Estimates, from a fitted model

AlSb0.94Ge0.06    ML-estimated band gap    1.04 eV

Tl1.7Li0.3Se    ML-estimated band gap    1.16 eV

Pb0.9Ag0.1Se    ML-estimated band gap    0.37 eV

Ag2Al2Cl8S3Sb2    ML-estimated band gap    2.72 eV

Pr3Co2CsO7    ML-estimated band gap    1.16 eV

Mg2CoO3    ML-estimated band gap    3.11 eV

Ir0.62Ta0.38O3    ML-estimated band gap    0.39 eV

C2/m DyBr2.92Cl0.08    ML-estimated band gap    5.88 eV

Mo2Tm2CsBr3O11    ML-estimated band gap    3.03 eV

Fm-3m Cs2AgBiBr2.68I3.32    ML-estimated band gap    1.77 eV

NdCs2Cl5    ML-estimated band gap    6.61 eV

K0.2Na0.8EuGeS4    ML-estimated band gap    1.69 eV

Mn0.299Fe2.166Ni0.5O4    ML-estimated band gap    1.88 eV

CsPbI0.2Br2.8    ML-estimated band gap    2.27 eV

Rb4PbI6    ML-estimated band gap    3.11 eV

Sb2S0.14Se2.86    ML-estimated band gap    1.24 eV